ML-DFT (r2SCAN) gives LaCu₂ on top of 6H-SiC(000-1) an interfacial energy γ of 1.3 J m⁻².
ML-DFT (r2SCAN) gives TaCr₂ on top of GaSb(110) an interfacial energy γ of 1.1 J m⁻².
ML-DFT (r2SCAN) predicts that Ir2Si on β-Ga2O3(001) has an interfacial energy γ of 1.2 J m⁻².
ML-DFT (r2SCAN) predicts that NbH₂ on top of ZnO(0001) has an interfacial energy γ of -1.7 J m⁻².
ML-DFT (r2SCAN) predicts that RhTe on top of AlGaN₂(0001) has an interfacial energy γ of 1.5 J m⁻².
ML-DFT (r2SCAN) gives RuAl on top of AlN(10-10) an interfacial energy γ of 2.5 J m⁻².
ML-DFT (r2SCAN) predicts that NbZn3 on Ga2AsSb(110) has an interfacial energy γ of 0.9 J m⁻².
ML-DFT (r2SCAN) predicts that Zr₃Cu₄Si₂ on top of BeTe(110) has an interfacial energy γ of 0.6 J m⁻².